Machine-learning estimates, not calculations

{"compound": "monoclinic hafnium dioxide", "space_group": "No. 14", "system": "defect pair of Ba on the Hf site and the vanadium interstitial", "method": "ML-predicted hybrid DFT (HSE06)", "remark": "shallow levels aren't counted", "(+1/+3) transition level above the valence band [eV]": 0.74}
{"compound": "zinc-blende gallium(III) arsenide", "system": "F_As-F_As pair", "method": "estimated hybrid DFT (HSE06)", "Eb (F_As^0 + F_As^0 -> (F_As–F_As)^0, > 0 is attractive) [eV]": 1.38}
{"compound": "tetragonal stannous oxide", "system": "Cu_i diffusion, q=+2", "method": "ML-estimated DFT (r2SCAN)", "migration barrier [eV]": 0.68}
{"compound": "Al2O3", "space_group": "C2/m", "system": "Li migration by the vacancy mechanism, θ-phase, on Al's site, paired with a vacancy of Al, charge -5", "method": "estimated hybrid DFT (HSE06)", "migration barrier [eV]": 2.19}